Estimates for ideal, clean interfaces

tetragonal CuAl2(211) covered by tetragonal MoO2(101); ML-r²SCAN+rVV10; interface separation energy 2.21 J m-2
tetragonal KInTe2(110) covered by hexagonal MgB2(10-10); ML-r²SCAN+rVV10 (remark: this method failed a lab check: work of separation); interface separation energy 1.36 J m-2
Al(001) bonded to Sb2O3(100) (valentinite type); ML-r²SCAN+rVV10 (remark: this method failed a lab check: a work of adhesion's change between two substrates); work of interfacial separation per unit area 0.27 J m-2
I4/mmm TiH2(112) on P63/mmc Mg(10-11); ML-r²SCAN+rVV10; interface separation energy 1.47 J m-2
P-6m2 WC(10-10) on Fm-3m Ir(100); ML-r²SCAN+rVV10; interface separation energy 5.41 J m-2
P63/mmc Ti3Al(0001) on P-6m2 WC(10-10); ML-r²SCAN+rVV10; interface separation energy 5.44 J m-2
monoclinic Ni3Sn4(20-1) covered by orthorhombic NiGe(101); ML-r²SCAN+rVV10; interface separation energy 2.39 J m-2
cubic PtAl(100) covered by hexagonal Dy(10-11); ML-r²SCAN+rVV10; interface separation energy 3.19 J m-2
Pm-3n Cr3Si(100) on Fd-3m LaMg2(111); ML-r²SCAN+rVV10; interface separation energy 2.97 J m-2
cubic Cu3Au(100) covered by C49 HfGe2(001); ML-r²SCAN+rVV10; interface separation energy 2.84 J m-2
cubic Cu3Au(100) covered by NiAs-type RhTe(10-10); ML-r²SCAN+rVV10; interface separation energy 1.8 J m-2
α-Al(100) covered by Fe2P-type Pd2Si(10-10); ML-r²SCAN+rVV10; interface separation energy 2.91 J m-2
cubic Ti2C(111) covered by hexagonal ZrB2(0001); ML-r²SCAN+rVV10; interface separation energy 9.09 J m-2
Cmcm ScSi(001) on Pm-3n Mo3Ga(110); ML-r²SCAN+rVV10; interface separation energy 3.61 J m-2
P-1 HfZrO4(001) [baddeleyite (001)] on R-3c Ga2O3(01-12); ML-r²SCAN+rVV10; interface separation energy 2.56 J m-2
orthorhombic YGe3(001) covered by NaCl-type PaAs(100); ML-r²SCAN+rVV10; interface separation energy 1.56 J m-2